| formula | symmetry | system | functional | result |
|---|---|---|---|---|
| Fe3MgZr2 | P-3m1, trigonal | (0001) face | ML-r2SCAN meta-GGA | surface energy 1.6 J/m2 |
| Bi9Mg2O38Sb15 | P1, triclinic | (1-10) face | ML-r2SCAN meta-GGA | valence band maximum below the vacuum level 5.1 eV |